Estimates for ideal, clean interfaces

Formula; Functional; Remark; W_sep [J m⁻²]
HoTl(100) (Pm-3m)/GeTe(100) (Fm-3m) junction; surrogate r2SCAN+rVV10; this method failed a lab check: work of separation; 2.1
P63/mmc NiSb(10-10) on Fd-3m HfW2(110); surrogate r2SCAN+rVV10; -; 3.9